Estimates for ideal, clean interfaces

NbRh₃ (111)/MoSi₂ (110) interface | surrogate r2SCAN+rVV10 | work of separation 4.91 J m-2
Pt₂Si (101)/AlInAs₂ (100) [zincblende (110)] interface | surrogate r2SCAN+rVV10 (remark: this method failed a lab check: work of separation) | work of separation 1.49 J m-2
Fm-3m Rh(100) on Pnma LaInO3(100) | surrogate r2SCAN+rVV10 (remark: this method failed a lab check: work of separation) | work of separation 2.07 J m-2
P63/mcm Nb5N6(10-12) on P-31m PbSb2O6(10-11) | surrogate r2SCAN+rVV10 (remark: this method failed a lab check: work of separation) | work of separation 2.59 J m-2
Ac (100)/Co₂MnSi (111) interface | surrogate r2SCAN+rVV10 | work of separation 3.18 J m-2
CsCl (100)/perovskite CaSnO₃ (010) interface | surrogate r2SCAN+rVV10 | work of separation 0.67 J m-2
CuS (0001)/NbP (101) interface | surrogate r2SCAN+rVV10 | work of separation 2.4 J m-2
C2/m TiO(20-1) on I41/amd Mo2N(001) | surrogate r2SCAN+rVV10 | work of separation 4 J m-2
Ti₂O (10-10)/SiO₂ (101) [P4₁2₁2] interface | surrogate r2SCAN+rVV10 (remark: this method failed a lab check: work of separation) | work of separation 3.37 J m-2
P6422 TaSi2(0001) on I4/m Nb4N5(100) | surrogate r2SCAN+rVV10 | work of separation 2.6 J m-2
rhombohedral InSe (0001)/Mg₂NF (001) interface | surrogate r2SCAN+rVV10 | work of separation 0.36 J m-2
AlB₂ (10-12)/Zr₂Si (211) interface | surrogate r2SCAN+rVV10 | work of separation 3.64 J m-2